Learned estimates of DFT results for materials that may not exist

ML-HSE06 run on PaOTeBr (R3m) finished: electronic dielectric constant = 9.2
ML-r2SCAN+rVV10 run on Te3H8Se2N4O9 (C2221) finished: electron band mass = 2.08 m_e